# A fitted model's guesses for possibly hypothetical materials (not calculations)

Formula & Symmetry & Method & Imaginary relative permittivity (2nk) at 633 nm \\
\hline
La$_5$PdIn$_4$ & P4/mmm & ML-r2SCAN & 21 \\